Properties predicted by machine learning for known or invented materials.

crystal & symmetry & case & theory & activation energy for migration [eV] \\
\hline
GeLa$_{2}$Te$_{4}$ & R$\bar{3}$m & vacancy-mediated Te self-diffusion, ion charge: -2, path: the easiest & ML-HSE06 on a learned potential's paths & 1.0 \\
Ca$_{3}$In$_{2}$O$_{6}$ & I4/mmm & vacancy-mediated Ca self-diffusion, ion charge: 2, path: the easiest & ML-HSE06 on a learned potential's paths & 0.6 \\
GST-147 (GeSb$_{4}$Te$_{7}$) & P$\bar{3}$m1 & vacancy-mediated Ge self-diffusion, ion charge: 2, path: the easiest & ML-HSE06 on a learned potential's paths & 1.6 \\
ordered MgTe$_{0.875}$S$_{0.125}$ & F$\bar{4}$3m & S$_\text{i}$ diffusion, path: the easiest & ML-HSE06 on a learned potential's paths & 0.7 \\
Ba$_{5}$RaO$_{6}$ & C2/m & Ba$_\text{i}$ diffusion, ion charge: 2, path: the easiest & ML-HSE06 on a learned potential's paths & 0.5 \\
Rh6WO12 & R-3 & O migration by the vacancy mechanism, charge: -2, path: the easiest & ML-r2SCAN on a learned potential's paths & 1.6 \\
WSiB & Cmcm & B$_\text{i}$ diffusion, path: the easiest & ML-r2SCAN on a learned potential's paths & 1.0 \\
K$_{7}$SmIrTa$_{7}$O$_{24}$ & P1 & Ir$_\text{i}$ diffusion, ion charge: 2, path: the easiest & ML-HSE06 on a learned potential's paths & 1.3 \\
CaMgAuGa & C2/m & Au$_\text{i}$ diffusion, path: the easiest & ML-r2SCAN on a learned potential's paths & 0.6 \\
Ba7CaTi8O24 & I4mm & O migration by the vacancy mechanism, charge: -2, path: the easiest & ML-r2SCAN on a learned potential's paths & 0.6 \\
Mg$_{2}$GaIr$_{4}$Au & P4/m & vacancy-mediated Au self-diffusion, path: the easiest & ML-r2SCAN on a learned potential's paths & 2.4 \\
V & P42/mnm & V migration by the vacancy mechanism, path: the easiest & ML-r2SCAN on a learned potential's paths & 0.4 \\
Al$_{4}$SnC$_{4}$ & P6$_{3}$mc & vacancy-mediated Al self-diffusion, ion charge: 3, path: the easiest & ML-r2SCAN on a learned potential's paths & 1.4 \\
In4As3P & P-43m & In migration by the vacancy mechanism, charge: 3, path: the easiest & ML-r2SCAN on a learned potential's paths & 1.6 \\
cadmium(II) oxide (CdO) & Fm$\bar{3}$m & vacancy-mediated Cd self-diffusion, ion charge: 2, path: the easiest & ML-r2SCAN on a learned potential's paths & 1.1 \\
LuN$_{4}$ & P4/mbm & vacancy-mediated N self-diffusion, path: the easiest & ML-r2SCAN on a learned potential's paths & 0.8 \\
Y$_{2}$AuSb & Cmcm & Y$_\text{i}$ diffusion, ion charge: 1, path: the easiest & ML-HSE06 on a learned potential's paths & 1.0 \\
MgCdSe2 & Pmc21 & Mg migration by the vacancy mechanism, charge: 2, path: the easiest & ML-r2SCAN+rVV10 on a learned potential's paths & 0.8 \\
titanium disilicide (TiSi$_{2}$) & Cmcm & Si$_\text{i}$ diffusion, path: the easiest & ML-r2SCAN on a learned potential's paths & 0.7 \\
KHf$_{2}$MgB$_{7}$ & Cmmm & vacancy-mediated B self-diffusion, path: the easiest & ML-r2SCAN on a learned potential's paths & 1.9 \\
K$_{3}$Hf$_{6}$Ta$_{23}$V$_{6}$C$_{35}$ & P4/mmm & vacancy-mediated C self-diffusion, path: the easiest & ML-r2SCAN on a learned potential's paths & 2.9 \\
Mg2GeO4 & Fd-3m & Mg migration by the vacancy mechanism, charge: 2, path: the easiest & ML-HSE06 on a learned potential's paths & 0.8 \\
TiSb$_{3}$ & P2$_{1}$/m & vacancy-mediated Sb self-diffusion, path: the easiest & ML-HSE06 on a learned potential's paths & 0.5 \\
YPd$_{4}$ & P4/mbm & vacancy-mediated Pd self-diffusion, path: the easiest & ML-r2SCAN on a learned potential's paths & 0.9 \\
NiIn$_{2}$SnO$_{6}$ & R3 & vacancy-mediated Ni self-diffusion, ion charge: 2, path: the easiest & ML-HSE06 on a learned potential's paths & 2.8 \\
MgNi2Fe(PO4)3 & P-1 & Mg migration by the interstitial mechanism, charge: 2, path: the easiest & ML-r2SCAN+U on a learned potential's paths & 0.7 \\
AlPdGe & P4/nmm & Ge$_\text{i}$ diffusion, path: the easiest & ML-r2SCAN on a learned potential's paths & 0.4 \\
InC3 & P63/mmc & C migration by the vacancy mechanism, path: the easiest & ML-r2SCAN on a learned potential's paths & 1.4 \\
CaCu$_{2}$O$_{3}$ & Cmmm & vacancy-mediated Ca self-diffusion, ion charge: 2, path: the easiest & ML-HSE06 on a learned potential's paths & 1.8 \\
TaZnN & I$\bar{4}$3d & vacancy-mediated N self-diffusion, path: the easiest & ML-r2SCAN on a learned potential's paths & 2.3 \\
Mg(ClO4)2 & P21/c & O migration by the vacancy mechanism, charge: -2, path: the easiest & ML-HSE06 on a learned potential's paths & 0.7 \\
SrSc$_{4}$O$_{8}$ & R$\bar{3}$m & vacancy-mediated Sr self-diffusion, ion charge: 2, path: the easiest & ML-r2SCAN+U on a learned potential's paths & 1.4 \\